Estimated by a model fitted to DFT

ML-predicted HSE06 run on β-silicon nitride (No. 176), Ca on the Si site neighboring a Si antisite on the N site finished: E_bind (neutral defects, isolated defects minus complex) = 5.31 eV
estimated HSE06 run on gallium antimonide (GaSb), Nb on the Ga site neighboring Te on the Sb site finished: E_bind (Nb_Ga[0] + Te_Sb[1+] -> (Nb_Ga–Te_Sb)[1+], isolated defects minus complex) = 0.21 eV
surrogate HSE06 run on CaF2 (Fm-3m), Li on Ca's site next to Zr on Ca's site finished: E_bind (neutral defects, isolated defects minus complex) = 6.97 eV
ML-HSE06 run on monoclinic hafnium oxide, La on the Hf site neighboring an O self-interstitial finished: E_bind (La_Hf[0] + Oᵢ[2+] -> (La_Hf–Oᵢ)[2+], isolated defects minus complex) = 0.96 eV
estimated HSE06 run on gallium arsenide (GaAs), Al on the Ga site neighboring In on the Ga site finished: E_bind (Al_Ga[0] + In_Ga[0] -> (Al_Ga–In_Ga)[0], isolated defects minus complex) = -0.01 eV
estimated HSE06 run on monoclinic ZrO2 (P21/c), N on O's site next to P on Zr's site finished: E_bind (Fermi level at the host's own trapped hole's level, isolated defects minus complex) = 0.78 eV
ML-predicted HSE06 run on hafnium silicate (HfSiO₄) (No. 141), C on the O site neighboring Sc on the Si site finished: E_bind (neutral defects, isolated defects minus complex) = 3.18 eV
ML-estimated HSE06 run on zinc oxide (ZnO), P on the Zn site neighboring interstitial N finished: E_bind (neutral defects, isolated defects minus complex) = 2.55 eV